# Values estimated by a neural network for possibly hypothetical materials

According to ML-DFT (r2SCAN), a neutral missing niobium atom (VNb) in NaNbO3 in R-3, No. 148 (μ_Nb at the Nb-rich limit) has a formation energy E_f of 14.31 eV.
According to ML-r2SCAN+rVV10 with HSE06 band edges, a hydrogen interstitial (H_i) in MoB2S4 in P-6, No. 174 (remark: further charges may be stable) has a transition level ε(0/-) measured from the VBM of 1.50 eV.
According to ML-DFT (r2SCAN), the STiIr(201) surface in Pnma, No. 62 has a work function Φ of 4.17 eV.
According to ML-DFT (r2SCAN), Ca2Ni5Sn3Ru3 in Cm, No. 8 has a free-carrier plasma frequency of 2.54 eV.